ML-DFT-r2SCAN gives Cr4AlSnC2 (P-6m2) a lightness (L*) of 75.9.

ML-DFT-r2SCAN gives LaInPt (P3m1) a lightness (L*) of 73.7.

ML-DFT-r2SCAN predicts that Co8IrPt2AuN3 (Cmmm) has a lightness (L*) of 79.5.

ML-DFT-r2SCAN predicts that Sr2Co4GaGe3 (P-4m2) has a lightness (L*) of 77.0.

ML-DFT-r2SCAN gives BaPdIn (P-62m) a lightness (L*) of 75.9.

ML-DFT-r2SCAN gives RhIrMg (P4/nmm) a lightness (L*) of 85.1.

ML-DFT-r2SCAN predicts that Mg25Co2Ru3Pt10 (I4/mcm) has a lightness (L*) of 82.5.

ML-DFT-r2SCAN gives Sm9Ga14Fe6Ag14 (Cm) a lightness (L*) of 79.1.

ML-r2SCAN+rVV10 gives CaY5As6 (C2/m) a lightness (L*) of 63.0.

ML-DFT-r2SCAN gives U2Ni2Ga (P4/mmm) a lightness (L*) of 80.0.

ML-DFT-r2SCAN predicts that Ir2HfAl (I4/mmm) has a lightness (L*) of 75.0.

ML-DFT-r2SCAN predicts that Au4ZnIn2Sn3 (P3m1) has a lightness (L*) of 90.2.

ML-DFT-r2SCAN gives Ca8Sc15Zn3Ga24Ir2 (R3m) a lightness (L*) of 78.6.

ML-DFT-r2SCAN gives Ir2Zn3 (P-3m1) a lightness (L*) of 80.8.

ML-DFT-r2SCAN predicts that Tb2RhSi (I-4m2) has a lightness (L*) of 77.0.

ML-DFT-r2SCAN gives Sr3In3Fe2SiGe2 (I4/mmm) a lightness (L*) of 77.2.

ML-DFT-r2SCAN predicts that SrMg2Zn2Ge2 (P4) has a lightness (L*) of 78.1.

ML-DFT-r2SCAN gives Ca2Pd3AgZn4 (P-4m2) a lightness (L*) of 88.2.

ML-DFT-r2SCAN gives Zn3In8CuAu8 (P4/mmm) a lightness (L*) of 91.4.

ML-r2SCAN+rVV10 gives GaSn2Sb (R-3m) a lightness (L*) of 92.9.

ML-DFT-r2SCAN gives Y4RhAl12 (Im-3m) a lightness (L*) of 79.5.

ML-DFT-r2SCAN gives Ti6SiAs2 (P-62m) a lightness (L*) of 76.6.

ML-DFT-r2SCAN gives FeRhGa6 (P-6m2) a lightness (L*) of 78.7.

ML-DFT-r2SCAN gives SrGa2 (Fd-3m) a lightness (L*) of 84.2.